# A fitted model's guesses for known or invented materials (not simulated directly)

According to ML-DFT (r2SCAN), V2Ca3GaSi4 (P-4m2) has a permittivity at 633 nm (ε2) of 15.